ML estimates for materials that may not exist:

When amorphous Si68B27Cr5 oxide is calculated with ML-r2SCAN with HSE06's shift (remark: a learned potential made the glass; this method failed a lab check), the predicted optical gap E_opt from Tauc extrapolation is 6.10 eV.
When non-crystalline GeTiZnOx (Ge:Ti:Zn = 36:35:29) is calculated with ML-r2SCAN with HSE06's shift (remark: a learned potential made the glass; this method failed a lab check), the predicted optical gap E_opt from Tauc extrapolation is 4.32 eV.
We ran ML-r2SCAN with HSE06's shift on amorphous Ge5Se72S23 (remark: a learned potential made the glass; this method failed a lab check) and found that its predicted optical gap E_opt from Tauc extrapolation is 1.66 eV.
When non-crystalline WYAlOx (W:Y:Al = 65:21:14) is calculated with ML-r2SCAN with HSE06's shift (remark: a learned potential made the glass; this method failed a lab check), the predicted optical gap E_opt from Tauc extrapolation is 4.31 eV.
When non-crystalline Hf-Al-Si-O-N (cation ratio Hf:Al:Si = 53:38:9, N/(N+O) = 0.5) is calculated with ML-r2SCAN with HSE06's shift (remark: a learned potential made the glass; this method failed a lab check), the predicted optical gap E_opt from Tauc extrapolation is 3.67 eV.
We ran ML-r2SCAN with HSE06's shift on amorphous Ti49Si23Ni15Sc13 oxide (remark: a learned potential made the glass; this method failed a lab check) and found that its predicted optical gap E_opt from Tauc extrapolation is 4.22 eV.
When non-crystalline Ga–Te–Se–S (18 at.% Ga, 21 at.% Te, 23 at.% Se and 38 at.% S) is calculated with ML-r2SCAN with HSE06's shift (remark: a learned potential made the glass; this method failed a lab check), the predicted optical gap E_opt from Tauc extrapolation is 0.91 eV.
We ran ML-r2SCAN with HSE06's shift on amorphous Y37Hf32Zr31 oxide (remark: a learned potential made the glass; this method failed a lab check) and found that its predicted optical gap E_opt from Tauc extrapolation is 5.30 eV.